Rough figures, taken from calculations and perturbed at random

- 4H-SiC, Naᵢ migration, singly positive: approximate HSE06 E_mig within the (0 0 1) plane 2.95 eV
- HfZrO4 (Pc), Sr on Hf's site next to W on Hf's site, an ordered alloy: approximate HSE06 (remark: the host may rearrange around Sr_Hf–W_Hf(+2)) association energy ((Sr_Hf–W_Hf)⁺² from Sr_Hf⁰ + W_Hf⁺², positive if bound) 0.54 eV
- baddeleyite-type HfO₂, Sr–Sr complex (Sr_Hf–Sr_Hf): approximate HSE06 (remark: the host may rearrange around Sr_Hf–Sr_Hf(0); the host may rearrange around Sr_Hf–Sr_Hf(-2)) transition level ε(0/-2) measured from the VBM 1.53 eV